# Machine-learning estimates for materials that may not exist (not simulated directly)

Formula & Theory & Remark & Static dielectric constant \\
\hline
amorphous (In$_{2}$O$_{3}$)$_{0.522}$(Al$_{2}$O$_{3}$)$_{0.248}$(GeO$_{2}$)$_{0.23}$ & ML-r2SCAN meta-GGA & a learned potential made the glass & 13 \\
amorphous Ge$_{45}$Se$_{40}$S$_{15}$ (at.%) & ML-r2SCAN meta-GGA & a learned potential made the glass & 17 \\
amorphous (SiO$_{2}$)$_{0.837}$(B$_{2}$O$_{3}$)$_{0.105}$(Li$_{2}$O)$_{0.058}$ & ML-r2SCAN meta-GGA & a learned potential made the glass & 4.2 \\
amorphous In$_{33}$Ge$_{33}$As$_{34}$ (at.%) & ML-r2SCAN meta-GGA & a learned potential made the glass & 24 \\
amorphous Si$_{0.73}$Al$_{0.15}$Y$_{0.12}$O$_{1.311}$N$_{0.37}$ & ML-r2SCAN meta-GGA & a learned potential made the glass & 7.0 \\
amorphous (Ta$_{2}$O$_{5}$)$_{0.342}$(HfO$_{2}$)$_{0.268}$(SrO)$_{0.282}$(SiO$_{2}$)$_{0.107}$ & ML-r2SCAN meta-GGA & a learned potential made the glass & 15 \\
amorphous (WO$_{3}$)$_{0.41}$(TeO$_{2}$)$_{0.31}$(PbO)$_{0.28}$ & ML-r2SCAN meta-GGA & a learned potential made the glass & 20 \\
amorphous Ti49Zr34Al17 oxide & ML-r2SCAN meta-GGA & a learned potential made the glass & 23 \\
amorphous (ZrO$_{2}$)$_{0.479}$(Y$_{2}$O$_{3}$)$_{0.227}$(HfO$_{2}$)$_{0.294}$ & ML-r2SCAN meta-GGA & a learned potential made the glass & 21 \\
amorphous Ge$_{36}$Si$_{29}$P$_{9}$Se$_{26}$ (at.%) & ML-r2SCAN meta-GGA & a learned potential made the glass & 16 \\
amorphous Si63Co37 oxynitride with 48% N & ML-r2SCAN meta-GGA & a learned potential made the glass & 9 \\
amorphous Cu73Si14La13 oxide & ML-r2SCAN meta-GGA & a learned potential made the glass & 14 \\
amorphous La82Ti11Mo7 oxide & ML-r2SCAN meta-GGA & a learned potential made the glass & 25 \\
amorphous Mn47Al39K14 oxide & ML-r2SCAN meta-GGA & a learned potential made the glass & 9 \\
amorphous (CaO)$_{0.79}$(TiO$_{2}$)$_{0.12}$(SiO$_{2}$)$_{0.09}$ & ML-r2SCAN meta-GGA & a learned potential made the glass & 14 \\
amorphous Ge$_{23}$Si$_{46}$Se$_{31}$ (at.%) & ML-r2SCAN meta-GGA & a learned potential made the glass & 13 \\
amorphous Si$_{0.68}$Zr$_{0.32}$O$_{1.106}$N$_{0.596}$ & ML-r2SCAN meta-GGA & a learned potential made the glass & 10 \\
amorphous As$_{19}$Te$_{11}$Se$_{70}$ (at.%) & ML-r2SCAN meta-GGA & a learned potential made the glass & 12 \\
amorphous Ag$_{21}$S$_{79}$ (at.%) & ML-r2SCAN meta-GGA & a learned potential made the glass & 13 \\
amorphous Si$_{0.72}$Al$_{0.28}$O$_{0.93}$N$_{0.62}$ & ML-r2SCAN meta-GGA & a learned potential made the glass & 6.9 \\
amorphous (ZrO$_{2}$)$_{0.66}$(MgO)$_{0.34}$ & ML-r2SCAN meta-GGA & a learned potential made the glass & 20 \\
amorphous (B$_{2}$O$_{3}$)$_{0.81}$(In$_{2}$O$_{3}$)$_{0.19}$ & ML-r2SCAN meta-GGA & a learned potential made the glass & 5.9 \\
amorphous (TiO$_{2}$)$_{0.775}$(ZnO)$_{0.178}$(B$_{2}$O$_{3}$)$_{0.047}$ & ML-r2SCAN meta-GGA & a learned potential made the glass & 26 \\
amorphous Al61Zr25Hf9Si5 oxynitride with 46% N & ML-r2SCAN meta-GGA & a learned potential made the glass & 15 \\